Predictions of a model fitted to DFT for real and hypothetical materials.

ML-r²SCAN+rVV10 run on hexagonal aluminum monosulfide in P-6m2, neutral Al vacancy (V_Al), Al-rich finished: defect formation energy = 3.05 eV
ML-r²SCAN run on tetragonal Ta4Rh5Sb5 in I-4, at 300 K finished: lattice thermal conductivity κ_l in the absence of isotopic disorder = 11.8 W/m·K
ML-PBEsol run on hexagonal WMo2C3 in P-6m2 finished: shear elastic modulus = 246 GPa
ML-r²SCAN run on Se0.38Te0.37Si0.25 glass (remark: a learned potential made the glass) finished: static k value = 9.3
ML-r²SCAN run on tetragonal Ac2TeSe2 in I-42d, neutral Ac vacancy (V_Ac), Ac-rich finished: defect formation energy = 7.62 eV
ML-r²SCAN run on trigonal Mg6GaSi2(0001) slab in P-3m1 finished: work function Φ = 3.34 eV
ML-r²SCAN run on monoclinic BGeF7 in P21 (remark: without LO-TO splitting) finished: maximum zone-center phonon frequency (no LO-TO splitting) = 1211 cm^-1
ML-r²SCAN run on orthorhombic LaSc4N6(130) slab in Cmcm finished: E_ads of CH3 (r2SCAN) = -0.40 eV